ML estimates for real and hypothetical materials (not simulated directly):

[ML-r2SCAN+rVV10] amorphous Si₉N (ρ = 2.321 g/cm³) (remark: a learned potential made the glass): Young's modulus E = 120 GPa
[ML-r2SCAN+rVV10] (100)-oriented HfNiSb surface in No. 216: E_vac − EF = 4.03 eV